Crystal & Space group & System & Theory & Remark & Ionization energy [eV] \\
\hline
NiO7P2Sr (100) surface & P-1 & from the bulk band edges & ML-r²SCAN+U & - & 7.27 \\
SrSO4 & Cmcm & (100) surface, from the bulk band edges & ML-r²SCAN+U & - & 7.72 \\
RbH & Fm-3m & (111) surface, from the bulk band edges & ML-HSE06 hybrid DFT & - & 3.61 \\
IrLiNa2O4 (110) surface & P2/m & from the bulk band edges & ML-HSE06 hybrid DFT & - & 4.83 \\
sodium hydrogen selenate (11-1) surface & P2_1/c & from the bulk band edges & ML-HSE06 hybrid DFT & - & 9.10 \\
CuO9V2Zn3 (100) surface & C2/m & from the bulk band edges & ML-HSE06 hybrid DFT & - & 7.99 \\
I3PSr3 (310) surface & I4_132 & from the bulk band edges & ML-r²SCAN+rVV10 & - & 4.62 \\
CdFe2S4 (20-1) surface & P2_1 & from the bulk band edges & ML-r²SCAN+rVV10 & - & 6.47 \\
C14H16Ag2F6N6O8Se2 (31-1) surface & C2/m & from the bulk band edges & ML-HSE06 hybrid DFT & - & 6.22 \\
NaReO4 & P-1 & (001) surface, from the bulk band edges & ML-r2SCAN meta-GGA & - & 8.20 \\
bismuth vanadate (001) surface & Pnna & from the bulk band edges & ML-r2SCAN meta-GGA & - & 7.30 \\
HRe3Se4 (110) surface & C2/m & from the bulk band edges & ML-r²SCAN+rVV10 & - & 5.45 \\
O20PtTi9 (111) surface & P2_12_12 & from the bulk band edges & ML-HSE06 hybrid DFT & - & 7.67 \\
Ag2S3Si (010) surface & Cc & from the bulk band edges & ML-HSE06 hybrid DFT & - & 6.43 \\
O5Sm2Zr (001) surface & Cmcm & from the bulk band edges & ML-HSE06 hybrid DFT & 4f levels left out & 5.26 \\
Cu2(BH4)(NH2) & R-3 & (11-20) surface, from the bulk band edges & ML-r2SCAN meta-GGA & - & 4.69 \\